Surrogate-model predictions

- CuS(0001)/Nb$_{4}$O$_{5}$(201): ML-predicted r²SCAN+rVV10 work of separation per unit area 1.76 J m⁻²
- Sb$_{2}$Te$_{3}$(0001)/GeSe(001): ML-predicted r²SCAN+rVV10 work of separation per unit area 0.25 J m⁻²